Values estimated by a neural network for materials that may not exist (not simulated directly).

ML-r2SCAN predicts that BaZrF6 (R-3) has an estimated energy band gap of 7.46 eV.

an ML model of a dielectric-dependent hybrid with spin–orbit coupling predicts that a BiSc0.5Al0.5O3/YInO3 heterostructure on a (001) KTa0.25Nb0.75O3 substrate (remark: this method failed a lab check) has a conduction band discontinuity ΔE_c (positive if higher in YInO3) of 1.00 eV.

ML-r2SCAN predicts that BaLa6Al6Pd2Pt2 (P2/m) has a shear modulus of 25.0 GPa.

ML-r2SCAN predicts that a neutral Ge monovacancy in Pr3GeO6(BO3) (#173) (Ge-rich) has a ΔE_f of 8.30 eV.

ML-r2SCAN predicts that CaNb4Ir (1 0 0) (#51) has a WF of 3.63 eV.

ML-r2SCAN+rVV10 predicts that a neutral O monovacancy in SnWO4 (#52) (O-rich) has a ΔE_f of 4.63 eV.

ML-r2SCAN gives Mn4Co2Ag2Ge4PdAu2 (P1) a formation energy from the elements of -0.13 eV/atom.

ML-r2SCAN+rVV10 gives amorphous As51Te19Se30 (remark: a learned potential made the glass) an energy of formation of 0.05 eV/atom.

ML-r2SCAN predicts that the Hf–GaN(000-1) interface has an energy per unit interface area of -3.44 J/m^2.

ML-r2SCAN predicts that the (110) surface of Ba3Si (Pm-3m) has a specific surface energy of 0.36 J/m^2.

ML-r2SCAN+rVV10 gives Nb2O5(100) with a TiN(001) overlayer (remark: this method failed a lab check) an interfacial work of separation of 1.39 J/m^2.

ML-r2SCAN predicts that Th2Zn5Ga5 (0001) (#191) has a specific surface energy of 0.90 J/m^2.